Predictions of a model fitted to DFT for known or invented materials

| Compound | Theory | Specific interface energy γi [J/m2] |
|---|---|---|
| VAu2 contact to CdSe(10-10) | ML-r2SCAN | 0.65 |